Machine-learning estimates for materials that may not exist (not first-principles results).

When VAl [Pmma] is calculated with ML-r2SCAN, the slope of ln(magnetic moment) vs. ln(volume) is 2.2.